formula & space group & system & functional & remark & result \\
\hline
monolayer PbI2 on VSe2 & - & - & ML-r²SCAN+rVV10 & - & work of separation without relaxation 0.20 J/m^2 \\
amorphous Al$_2$O$_3$–Bi$_2$O$_3$ (63 mol% Al$_2$O$_3$, 37 mol% Bi$_2$O$_3$) & - & - & ML-r²SCAN & a learned potential made the glass & ε(0) 14.7 \\
HfN$_2$Nb (110) & P4/mmm & - & ML-r²SCAN & - & γ$_{surf}$ 1.46 J/m^2 \\
BeGeN$_2$ & Pna2$_1$ & La-for-Be substitution & ML-DD-RSH-CAM & further charges may be stable & ε(0/1−) − E$_v$ 4.97 eV \\
GaO$_4$PdSc & R3c & - & ML-r²SCAN+U+rVV10 & - & estimated band-gap energy 1.05 eV \\
MgRu$_5$Sc$_4$ & P4/mmm & - & ML-r²SCAN & - & Drude plasma energy ħΩ_p 6.31 eV \\
FeGe$_4$MnNi$_5$ & I$\bar{4}$m2 & - & ML-PBEsol & - & bulk resistivity at room temperature 37.1 uOhm cm \\
In in Co at 600 K & - & - & ML-r²SCAN & - & grain boundary segregation free energy -0.68 eV \\
InLaO$_3$ & Pnma & N-for-O substitution & ML-r²SCAN with HSE06 band edges & further charges may be stable & ε(0/1−) − E$_v$ 1.94 eV \\
AuBa$_2$Sb & Fm$\bar{3}$m & - & ML-r²SCAN+rVV10 & - & electron effective mass 0.207 m_e \\
Na2BaSnS4 & I-42m & - & ML-r²SCAN & - & bulk elastic modulus 32.4 GPa \\
1L-BiOCl supported on ZrSiSe & - & - & ML-r²SCAN+rVV10 with HSE06 band edges & this method failed a lab check & Schottky barrier height for electrons 0.22 eV \\
LaCuNb2O7F & P4/mmm & (001) surface, from the bulk band edges & ML-r²SCAN & - & E$_{vac}$ − E$_{VBM}$ 6.96 eV \\
CsNa2Nb3P6O24 & C2/m & - & ML-r²SCAN & without LO-TO splitting & maximum zone-center phonon frequency (no LO-TO splitting) 1290 cm-1 \\
amorphous In$_{38}$Ge$_{11}$Te$_{27}$Se$_{24}$ (at.%) & - & - & ML-r²SCAN+rVV10 & a learned potential made the glass & Young's modulus E 32.2 GPa \\
1L-GaSe supported on W(110) & - & - & ML-r²SCAN+rVV10 & - & work of separation without relaxation 1.78 J/m^2 \\
F$_7$K$_3$Zn$_2$ & I4/mmm & - & ML-r²SCAN+U & without LO-TO splitting & maximum zone-center phonon frequency (no LO-TO splitting) 457 cm-1 \\
Ni4ErP2 (113) surface & P42/mnm & - & ML-r²SCAN & - & γ$_{surf}$ 1.75 J/m^2 \\
amorphous Si79Fe21 oxynitride with 25% N & - & - & ML-r²SCAN+rVV10 & a learned potential made the glass & density 2.90 g/cm^3 \\
amorphous Ga$_8$Ge$_{38}$Sb$_5$Se$_{49}$ (at.%) & - & - & ML-r²SCAN+rVV10 & a learned potential made the glass & formation energy -0.19 eV atom⁻¹ \\
junction between AlP$_{0.6875}$As$_{0.3125}$ and GaP$_{0.375}$As$_{0.625}$, (001) orientation, at the in-plane lattice constant of GaAs & - & - & ML-HSE06 + SOC & this method failed a lab check & conduction band step from AlAs$_{0.3125}$P$_{0.6875}$ to GaAs$_{0.625}$P$_{0.375}$ 0.42 eV \\
Mg$_6$ScZn$_6$ & Immm & - & ML-r²SCAN & - & Drude plasma energy ħΩ_p 4.80 eV \\
SiIn & P4/mmm & (111) surface & ML-RPBE & - & C adsorption energy (RPBE) 3.11 eV \\
Al$_2$IrRh & Cmme & - & ML-r²SCAN & - & bulk elastic modulus 234 GPa \\